Machine-learning estimates, not calculations

| compound | symmetry | case | theory | result |
|---|---|---|---|---|
| wurtzite AlN | P63mc | Mn on Al's site next to a vacancy of N | ML-estimated HSE | pairing energy (Mn<sub>Al</sub><sup>-1</sup> + V<sub>N</sub><sup>-1</sup> ⇌ (Mn<sub>Al</sub>–V<sub>N</sub>)<sup>-2</sup>, positive = bound) 1.08 eV |
| ordered Hf<sub>0.5</sub>Zr<sub>0.5</sub>O<sub>2</sub> | Pc, monoclinic | defect pair of a fluorine-on-oxygen substitution and a tantalum-on-zirconium substitution, ordered alloy structure | estimated HSE | pairing energy (F<sub>O</sub><sup>+1</sup> + Ta<sub>Zr</sub><sup>-3</sup> ⇌ (F<sub>O</sub>–Ta<sub>Zr</sub>)<sup>-2</sup>, positive = bound) 0.67 eV |
| monoclinic HfO<sub>2</sub> | - | defect pair of an yttrium-on-hafnium substitution and a hafnium vacancy | ML-HSE | pairing energy (neutral defects, positive = bound) 0.96 eV |
| 4H-SiC | P63mc | Al on Si's site next to Ta on C's site | estimated HSE | pairing energy (Al<sub>Si</sub><sup>-1</sup> + Ta<sub>C</sub><sup>+2</sup> ⇌ (Al<sub>Si</sub>–Ta<sub>C</sub>)<sup>+1</sup>, positive = bound) 1.46 eV |
| monoclinic ZrO<sub>2</sub> | P2<sub>1</sub>/c, monoclinic | defect pair of a lutetium-on-zirconium substitution and hydrogen at an interstitial site | estimated HSE | pairing energy (Lu<sub>Zr</sub><sup>0</sup> + H<sub>i</sub><sup>+1</sup> ⇌ (Lu<sub>Zr</sub>–H<sub>i</sub>)<sup>+1</sup>, positive = bound) 0.18 eV |
| molybdenite (MoS<sub>2</sub>) | P6<sub>3</sub>/mmc, hexagonal | defect pair of an oxygen-on-sulfur substitution and interstitial molybdenum | estimated HSE | pairing energy (O<sub>S</sub><sup>0</sup> + Mo<sub>i</sub><sup>+1</sup> ⇌ (O<sub>S</sub>–Mo<sub>i</sub>)<sup>+1</sup>, positive = bound) 0.29 eV |
| zinc-blende InP | F-43m | B on In's site next to S on P's site | ML-estimated HSE | pairing energy (B<sub>In</sub><sup>0</sup> + S<sub>P</sub><sup>+1</sup> ⇌ (B<sub>In</sub>–S<sub>P</sub>)<sup>+1</sup>, positive = bound) -0.06 eV |
| cubic GaAs | - | defect pair of an yttrium-on-gallium substitution and hydrogen at an interstitial site | ML-predicted HSE | pairing energy (Y<sub>Ga</sub><sup>0</sup> + H<sub>i</sub><sup>-1</sup> ⇌ (Y<sub>Ga</sub>–H<sub>i</sub>)<sup>-1</sup>, positive = bound) 0.36 eV |
| α-quartz GeO<sub>2</sub> | P3<sub>1</sub>21, trigonal | defect pair of a zirconium-on-germanium substitution and an oxygen vacancy | surrogate HSE | pairing energy (neutral defects, positive = bound) -0.45 eV |
| α-quartz SiO<sub>2</sub> | P3<sub>2</sub>21, trigonal | defect pair of a lutetium-on-silicon substitution and a tin-on-silicon substitution | ML-predicted HSE | pairing energy (neutral defects, positive = bound) 0.21 eV |
| α-GaN | - | defect pair of a silicon-on-gallium substitution and a tantalum-on-gallium substitution | ML-estimated HSE | pairing energy (Si<sub>Ga</sub><sup>+1</sup> + Ta<sub>Ga</sub><sup>+1</sup> ⇌ (Si<sub>Ga</sub>–Ta<sub>Ga</sub>)<sup>+2</sup>, positive = bound) -0.35 eV |
| zinc-blende CdTe | - | defect pair of lithium at an interstitial site and sodium at an interstitial site | ML-estimated HSE | pairing energy (E<sub>F</sub> at the VBM, positive = bound) -0.28 eV |
| InGaZnO<sub>4</sub> | P2/m, monoclinic | defect pair of a lutetium-on-indium substitution and a tungsten-on-gallium substitution, ordered alloy structure | ML-predicted HSE | pairing energy (Lu<sub>In</sub><sup>0</sup> + W<sub>Ga</sub><sup>+2</sup> ⇌ (Lu<sub>In</sub>–W<sub>Ga</sub>)<sup>+2</sup>, positive = bound) 0.08 eV |
| zinc-blende ZnTe | - | defect pair of a silicon-on-zinc substitution and oxygen at an interstitial site | surrogate HSE | pairing energy (E<sub>F</sub> at midgap, positive = bound) 0.33 eV |
| zircon-type HfSiO<sub>4</sub> | - | defect pair of a strontium-on-silicon substitution and sodium at an interstitial site | surrogate HSE | pairing energy (E<sub>F</sub> at midgap, positive = bound) 1.3 eV |
| bixbyite In<sub>2</sub>O<sub>3</sub> | - | defect pair of a tantalum-on-indium substitution and fluorine at an interstitial site | ML-HSE | pairing energy (neutral defects, positive = bound) 2.61 eV |
| A-La<sub>2</sub>O<sub>3</sub> | - | defect pair of an arsenic-on-oxygen substitution and interstitial oxygen | ML-estimated HSE | pairing energy (As<sub>O</sub><sup>+7</sup> + O<sub>i</sub><sup>0</sup> ⇌ (As<sub>O</sub>–O<sub>i</sub>)<sup>+7</sup>, positive = bound) 1.2 eV |
| h-BN | - | defect pair of a niobium-on-boron substitution and hydrogen at an interstitial site | ML-predicted HSE | pairing energy (neutral defects, positive = bound) 3.2 eV |
| diamond-cubic Ge | Fd-3m | interstitial Fe next to interstitial vanadium (V, which isn't a vacancy) | ML-estimated HSE | pairing energy (E<sub>F</sub> at the CBM, positive = bound) 0.65 eV |
| α-Al<sub>2</sub>O<sub>3</sub> | R-3c, rhombohedral | defect pair of an indium-on-aluminum substitution and vanadium at an interstitial site | ML-HSE | pairing energy (E<sub>F</sub> at the CBM, positive = bound) 0.86 eV |
| GaSb-I | - | defect pair of a zirconium-on-gallium substitution and iron at an interstitial site | ML-predicted HSE | pairing energy (E<sub>F</sub> at midgap, positive = bound) 0.16 eV |
| C-type Sc<sub>2</sub>O<sub>3</sub> | - | defect pair of an aluminum-on-scandium substitution and a hafnium-on-scandium substitution | ML-predicted HSE | pairing energy (Al<sub>Sc</sub><sup>-1</sup> + Hf<sub>Sc</sub><sup>-1</sup> ⇌ (Al<sub>Sc</sub>–Hf<sub>Sc</sub>)<sup>-2</sup>, positive = bound) 0.13 eV |
| tetragonal SrTiO<sub>3</sub> | - | defect pair of a calcium-on-strontium substitution and fluorine at an interstitial site | estimated HSE | pairing energy (neutral defects, positive = bound) 0.03 eV |
| zinc-blende AlAs | F-43m | N on As's site next to a vacancy of As | ML-estimated HSE | pairing energy (N<sub>As</sub><sup>0</sup> + V<sub>As</sub><sup>+3</sup> ⇌ (N<sub>As</sub>–V<sub>As</sub>)<sup>+3</sup>, positive = bound) 0.18 eV |